Surrogate-model predictions

zinc telluride (ZnTe), diffusion of Zn-site Sb via Zn vacancies, charge state +1 / surrogate r²SCAN / migration barrier: 1.69 eV
monoclinic ZrO2 (P21/c), Ti on Zr's site next to W on Zr's site / surrogate HSE (remark: shallow levels aren't counted) / transition level ε(0/-1) measured from the VBM: 3.8 eV
monoclinic hafnium dioxide (P2₁/c), Si interstitial migration, charge state +2 / ML-r²SCAN / migration barrier: 2.58 eV
Al2O3 (R-3c), W migration by the interstitial mechanism, corundum, charge +1 / estimated r²SCAN / migration barrier: 2.8 eV
orthorhombic nickel monosilicide (Pnma), diffusion of Ni-site B via Ni vacancies / ML-r²SCAN / migration barrier: 1.85 eV
wurtzite AlN (P63mc), interstitial Fe next to interstitial N / surrogate HSE / pairing energy (n-type limit, EF = Ec, energy released on pairing): 1.02 eV
zinc-blende GaAs (F-43m), In on Ga's site next to Sb on Ga's site / surrogate HSE / pairing energy (n-type limit, EF = Ec, energy released on pairing): -0.02 eV
wurtzite GaN (P63mc), Mn on Ga's site next to Zn on Ga's site / surrogate HSE / pairing energy (neutral pair from neutral constituents, energy released on pairing): 1.19 eV